La2CoAl7 (P4mm) / ML-r2SCAN / E_f: -0.5 eV per atom
Al3Cu on amorphous HfO2 with 2 O/nm² between them / ML-r2SCAN (remark: a learned potential made the glass; this method failed a lab check) / effective work function (EWF): 3.5 eV
melt-quenched amorphous Fe–Co–Al–B (43 at.% Fe, 15 at.% Co, 9 at.% Al and 33 at.% B) / ML-r2SCAN (remark: a learned potential made the glass) / formation energy: -0.1 eV per atom
Cd₂SnSiAs₄ (I4̄, No. 82), tin on the cadmium site / ML-r²SCAN+rVV10 with HSE06 band edges (remark: further charges may be stable) / ε(+/0) − Ev: 0.9 eV